a-SiO₂/a-HfO₂ interface with Gd–Mo oxide interlayer (cation ratio 75:25) / ML-r2SCAN (remark: a learned potential made the glass; this method failed a lab check; the HfO2 is largely crystalline) / threshold voltage shift -0.34 V
amorphous SiO2/HfO2 with an oxide layer of 50% Al and 50% Tc / ML-r2SCAN (remark: a learned potential made the glass; this method failed a lab check; the HfO2 is largely crystalline) / threshold voltage shift -0.04 V
a-SiO₂/a-HfO₂ interface with Ce–Na oxide interlayer (cation ratio 75:25) / ML-r2SCAN (remark: a learned potential made the glass; this method failed a lab check; the HfO2 is largely crystalline) / threshold voltage shift -0.71 V
amorphous SiO2/HfO2 with an oxide layer of 75% In and 25% Po / ML-r2SCAN (remark: a learned potential made the glass; this method failed a lab check; the HfO2 is largely crystalline) / threshold voltage shift -0.44 V
amorphous SiO₂–HfO₂ dielectric stack whose Ag–In–O interlayer contains 3.6×10¹⁴ cations per square centimetre (50% Ag and 50% In) / ML-r2SCAN (remark: a learned potential made the glass; this method failed a lab check; the HfO2 is largely crystalline) / threshold voltage shift -0.67 V
amorphous SiO2/HfO2 with an oxide layer of Nd / ML-r2SCAN (remark: a learned potential made the glass; this method failed a lab check; the HfO2 is largely crystalline) / threshold voltage shift -0.57 V
a-SiO₂/a-HfO₂ interface with Mg–W oxide interlayer (cation ratio 50:50) / ML-r2SCAN (remark: a learned potential made the glass; this method failed a lab check; the HfO2 is largely crystalline) / threshold voltage shift -0.20 V
a-SiO₂/a-HfO₂ interface with Lu–Be oxide interlayer (cation ratio 75:25) / ML-r2SCAN (remark: a learned potential made the glass; this method failed a lab check; the HfO2 is largely crystalline) / threshold voltage shift -0.20 V